Learned estimates of DFT results for real and hypothetical materials (not simulated directly)

ZrN(100)–monolayer WSi₂N₄ interface | ML-r2SCAN+rVV10 | unrelaxed work of separation W_sep: 0.6 J/m2
RhP2 in Pbca | ML-DFT (r2SCAN) | estimated energy band gap: 0.5 eV